Crystal	Space group	Functional	Mean acoustic wave velocity [km/s]
CaSc4FeSi4	P-3	ML-r2SCAN meta-GGA	4.55
LaPtAl11	C2/m	ML-r2SCAN meta-GGA	3.29
tetragonal Au2BaCa3N2Rh2	P4/mmm, #123	ML-r2SCAN meta-GGA	2.57
tetragonal CaGeSe2	P4/nmm, #129	ML-r²SCAN+rVV10	2.94
trigonal CsO10RbSe3	P32, #145	ML-r2SCAN meta-GGA	1.67
tetragonal Cd2OS	I-42d, #122	ML-r2SCAN meta-GGA	1.94
rhombohedral Ca2Pt3Si	R-3m, #166	ML-r2SCAN meta-GGA	2.54
tetragonal CoGe3Y	I4mm, #107	ML-r2SCAN meta-GGA	3.01
tetragonal Al2CoFe2RhTi2	P-4m2, #115	ML-r2SCAN meta-GGA	4.97
orthorhombic BaNi2Sr2	Immm, #71	ML-r2SCAN meta-GGA	1.81
tetragonal AlRh2W	P4/mmm, #123	ML-r2SCAN meta-GGA	3.87
orthorhombic Au2Pa3PtScY2	Amm2, #38	ML-r2SCAN meta-GGA	1.99
Mg8Rh2N	C2/m	ML-r2SCAN meta-GGA	3.14
tetragonal Cu2Hf	I4/mmm, #139	ML-r2SCAN meta-GGA	2.15
triclinic Ge3Ir3Pt3Te2Ti3	P1, #1	ML-r2SCAN meta-GGA	2.55
orthorhombic AlScY	Imma, #74	ML-r2SCAN meta-GGA	3.83
CoGa2F9	C2/m	ML-r²SCAN+U	4.02
trigonal Bi3Sn2Zr	P-3m1, #164	ML-r²SCAN+rVV10	1.96
monoclinic La4PtSe3TbYb	P2/m, #10	ML-r²SCAN+rVV10	2.21
orthorhombic BaCaSi4	Pbam, #55	ML-r2SCAN meta-GGA	3.21
B32 GaLi	-	ML-r2SCAN meta-GGA	3.43
cubic GaHfMoRu	F-43m, #216	ML-r2SCAN meta-GGA	3.11
orthorhombic AcInSe5Sr2	Cmc21, #36	ML-r²SCAN+rVV10	2.18
cubic SV3	Pm-3n, #223	ML-r2SCAN meta-GGA	5.03